{"compound": "monoclinic CaAcCoO4", "space_group": "Cm", "method": "ML-HSE06 hybrid DFT", "predicted E_gap [eV]": 2.06}
{"compound": "monoclinic SrV(PO4)2", "space_group": "C2/m", "method": "ML-r2SCAN+U", "electron effective mass m* [m₀]": 6.9}
{"compound": "monoclinic Bi2MnZrS6", "space_group": "P2_1/c", "system": "neutral vacancy on the zirconium sublattice (V_Zr), Zr-rich", "method": "ML-r2SCAN meta-GGA", "ΔEf [eV]": 6.82}
{"compound": "In69Ge12Sb19 metallic glass (at.%)", "method": "ML-r2SCAN with HSE06's shift", "remark": "a learned potential made the glass; this method failed a lab check", "predicted Tauc bandgap Eg [eV]": 0.42}
{"compound": "(111)-oriented tetragonal AlTi2N3 surface", "space_group": "P4/nmm", "method": "ML-r2SCAN meta-GGA", "work function [eV]": 2.87}
{"compound": "(101)-oriented orthorhombic strontium chloride surface", "space_group": "Pnma", "system": "from the bulk band edges", "method": "ML-HSE06 hybrid DFT", "E_vac − E_VBM [eV]": 8.62}
{"compound": "amorphous Hf65P28Al7 oxide", "method": "ML-r2SCAN+rVV10", "remark": "a learned potential made the glass", "volumetric mass density [g cm⁻³]": 6.70}
{"compound": "Fm-3m Pd(100) on P21/c HfO2(111)", "method": "ML-r2SCAN+rVV10 with HSE06 band edges", "remark": "this method failed a lab check", "electron injection barrier [eV]": 2.45}